Calculated results with some random noise added

## diamond-cubic Si, interstitial S (S_{i}) diffusion, neutral
approximate DFT-r2SCAN results
migration barrier (in all three dimensions): 1.47 eV

## monoclinic HfO2 [P21/c], S on O's site next to interstitial H
approximate DFT-HSE06 results
remark: a level of S_O–H_i may be missing
binding energy (positive if they attract) (Fermi level at mid-gap): 0.52 eV

## zinc blende ZnTe, vacancy-assisted diffusion of substitutional Cu on Zn sites, -3 charge state
approximate DFT-r2SCAN results
remark: The guest and the vacancy have formal charges of one sign, so they may repel, and be kept together only by the definition
migration barrier (in all three dimensions): 1.22 eV

## tetragonal SnO, vacancy–vacancy complex (V_{O}–V_{O})
approximate DFT-HSE06 results
binding energy (positive if they attract) (Fermi level at the valence band's top): -0.49 eV

## α-quartz SiO2, As–Zr complex (As_{Si}–Zr_{Si})
approximate DFT-HSE06 results
binding energy (positive if they attract) (As_Si(+1) + Zr_Si(0) → As_Si–Zr_Si(+1)): -0.09 eV

## alpha-Al2O3 [R-3c], N on O's site next to Zr on Al's site
approximate DFT-HSE06 results
remark: N_O–Zr_Al(+4) may not be converged; the host may rearrange around N_O–Zr_Al(+4)
binding energy (positive if they attract) (N_O(+3) + Zr_Al(+1) → N_O–Zr_Al(+4)): 0.02 eV

## wurtzite ZnO, Ag–In complex (Ag_{Zn}–In_{Zn})
approximate DFT-HSE06 results
transition level below conduction band (+1/0): 1.88 eV

## zircon-type HfSiO4, interstitial B (B_{i}) diffusion, -1 charge state
approximate DFT-HSE06 results
migration barrier (along [0 1 0]): 1.35 eV

## cubic Y2O3, Ca–Ge complex (Ca_{Y}–Ge_{Y})
approximate DFT-HSE06 results
remark: some electrons of Ca_Y–Ge_Y(-3) may be the host's own
transition level above valence band (-2/-3): 5.26 eV

## zinc blende BN, interstitial Zr (Zr_{i}) diffusion, +4 charge state
approximate DFT-r2SCAN results
remark: In r2SCAN a form with the displaced host atom further from the guest, or the host further rearranged, lies up to 0.6 eV below the lowest compact form
migration barrier (in all three dimensions): 4.1 eV

## zinc blende CdTe, Na–Na complex (Na_{Cd}–Na_{Cd})
approximate DFT-HSE06 results
remark: a lower state of Na_Cd–Na_Cd(0) may be missing
binding energy (positive if they attract) (between neutral defects): 0.72 eV

## α-quartz GeO2 [P3_121], N–H complex (N_{O}–H_{i})
approximate DFT-HSE06 results
binding energy (positive if they attract) (N_O(-1) + H_i(+1) → N_O–H_i(0)): 2.86 eV

## wurtzite AlN, Li–S complex (Li_{Al}–S_{N})
approximate DFT-HSE06 results
binding energy (positive if they attract) (Li_Al(-2) + S_N(+1) → Li_Al–S_N(-1)): 1.95 eV

## zinc blende GaP, Mg–Te complex (Mg_{Ga}–Te_{P})
approximate DFT-HSE06 results
binding energy (positive if they attract) (between neutral defects): 2.81 eV

## rhombohedral LaAlO3 [R-3c], Mg–Mg complex (Mg_{Al}–Mg_{Al})
approximate DFT-HSE06 results
remark: the host may rearrange around Mg_Al–Mg_Al(+2); the host may rearrange around Mg_Al–Mg_Al(+1)
transition level above valence band (+2/+1): -0.09 eV

## beta-Ga2O3, In–Mg complex (In_{Ga}–Mg_{Ga})
approximate DFT-HSE06 results
transition level below conduction band (+1/0): 3.36 eV

## baddeleyite (ZrO2), substitutional Cl on the O site
approximate DFT-HSE06 results
remark: the host may rearrange around Cl_O(+3)
transition level above valence band (+3/+1): 0.81 eV

## diamond-cubic Ge [Fd-3m], Sb–vacancy complex (Sb_{Ge}–V_{Ge})
approximate DFT-HSE06 results
binding energy (positive if they attract) (Sb_Ge(+1) + v_Ge(-1) → Sb_Ge–v_Ge(0)): 1.13 eV

## ordered Hf0.5Zr0.5O2 [Pc], Al–W complex (Al_{Zr}–W_{Hf}), ordered alloy structure
approximate DFT-HSE06 results
remark: some electrons of Al_Zr–W_Hf(-4) may be the host's own; some electrons of W_Hf(-6) may be the host's own; W_Hf(-6) may not be converged; the host may rearrange around W_Hf(-6)
binding energy (positive if they attract) (Fermi level at the conduction band's bottom): -0.52 eV

## diamond (C), As–P complex (As_{C}–P_{C})
approximate DFT-HSE06 results
binding energy (positive if they attract) (As_C(+1) + P_C(+1) → As_C–P_C(+2)): -2.8 eV

## periclase (MgO), Sc–vacancy complex (Sc_{Mg}–V_{Mg})
approximate DFT-HSE06 results
binding energy (positive if they attract) (Fermi level at the conduction band's bottom): 0.14 eV

## zinc blende ZnSe, interstitial Ge (Ge_{i}) diffusion, neutral
approximate DFT-HSE06 results
migration barrier (in all three dimensions): 0.47 eV

## 4H-SiC [P6_3mc], B–F complex (B_{C}–F_{C})
approximate DFT-HSE06 results
transition level above valence band (+2/0): 1.41 eV

## cuprite (Cu2O), Mg–Mg complex (Mg_{Cu}–Mg_{Cu})
approximate DFT-HSE06 results
remark: the host may rearrange around Mg_Cu–Mg_Cu(0)
binding energy (positive if they attract) (Mg_Cu(0) + Mg_Cu(0) → Mg_Cu–Mg_Cu(0)): 1.97 eV

## molybdenite (MoS2) [P6_3/mmc], Se–Ti complex (Se_{S}–Ti_{Mo})
approximate DFT-HSE06 results
binding energy (positive if they attract) (between neutral defects): -0.11 eV

## bixbyite In2O3 [Ia-3], C on O's site next to Zr on In's site
approximate DFT-HSE06 results
binding energy (positive if they attract) (between neutral defects): -0.3 eV

## wurtzite GaN, P–F complex (P_{N}–F_{i})
approximate DFT-HSE06 results
remark: F_i can rearrange into a lower defect
binding energy (positive if they attract) (P_N(0) + F_i(+1) → P_N–F_i(+1)): 1.62 eV

## cubic BAs, C–vacancy complex (C_{As}–V_{As})
approximate DFT-HSE06 results
remark: C_As–v_As(-1) can rearrange into a lower defect; v_As(0) can rearrange into a lower defect
binding energy (positive if they attract) (C_As(-1) + v_As(0) → C_As–v_As(-1)): 0.78 eV

## ZB InP, N–H complex (N_{P}–H_{i})
approximate DFT-HSE06 results
transition level above valence band (+1/0): 1.15 eV